Output of a DFT surrogate for materials that may not exist (not first-principles results).

With ML-r²SCAN+rVV10, we obtain for Ba8PdN2 [C2/m] a DOS at EF of 0.589 per eV per atom.
With ML-r²SCAN, we obtain for NaAlFeH6 [F-43m] a Debye temperature θD from the average phonon frequency of 1639 K.